# Values estimated by a neural network for known or invented materials

compound, symmetry, method, predicted band gap [eV]
K2Ca2Ge2O7, No. 194, ML-HSE, 5.0
Sr2CoCaAsO3, No. 129, ML-HSE, 0.0
C12N2Br2F8, No. 14, ML-HSE, 3.0
CaCoO3, No. 62, ML-HSE, 0.1